Learned estimates of DFT results for known or invented materials:

ML-DFT-HSE06 run on Zn2InSbO5 (10-10) surface in P63/mmc, No. 194, from the bulk band edges finished: E_vac − E_VBM = 6.1 eV